tetragonal Be4ZrN4 in P4/nbm, #125 (at 300 K) was studied in ML-r²SCAN, where its lattice thermal conductivity κl in the c direction equals 10.2 W m⁻¹ K⁻¹.

Within ML-r²SCAN, clinopyroxene CaMgGe2O6 (at 300 K) is found to have a lattice thermal conductivity κl in the c direction of 6.9 W m⁻¹ K⁻¹.

Within ML-r2SCAN+U, AlCoRhO4 in P4122 (at 300 K) is found to have a lattice thermal conductivity κl in the c direction of 32.1 W m⁻¹ K⁻¹.

Within ML-r2SCAN+rVV10, rhombohedral HgAl2Se2 in R-3m, #166 (at 300 K) is found to have a lattice thermal conductivity κl in the c direction of 0.96 W m⁻¹ K⁻¹.